Machine-learning estimates, not calculations

Compound  Space group  Case  Method  Remark  Result
wurtzite GaN  -  Al-for-Ga substitution neighboring O in an interstitial position  ML-estimated DFT-HSE06  shallow levels aren't counted  (0/2-) thermodynamic transition level above the valence band edge 2.63 eV
4H-SiC  P63mc  N on Si's site next to S on Si's site  ML-predicted DFT-HSE06  shallow levels aren't counted  (0/-) thermodynamic transition level above the valence band edge 2.77 eV
bixbyite In2O3  Ia-3  O on In's site next to Ti on In's site  ML-predicted DFT-HSE06  shallow levels aren't counted  (3+/2+) thermodynamic transition level above the valence band edge 0.53 eV
rutile SnO2  P42/mnm  Ca on Sn's site next to interstitial Fe  surrogate DFT-HSE06  shallow levels aren't counted  (2+/+) thermodynamic transition level above the valence band edge 0.31 eV